Surrogate-model predictions

compound; method; remark; ideal work of separation (W_sep) [J/m^2]
NbPd3(001)/AgScSe2(10-14); ML-estimated r²SCAN+rVV10; this method failed a lab check: work of separation; 2.1
cobalt monosilicide (100)/titanium monoboride (001); ML-estimated r²SCAN+rVV10; -; 3.9